Machine-learning estimates, not calculations

Hf(0001)/NaF(001) (rock salt type) stack by ML-r²SCAN+rVV10 (remark: this method failed a lab check: a work of adhesion's change between two substrates) → work of separation 0.57 J/m²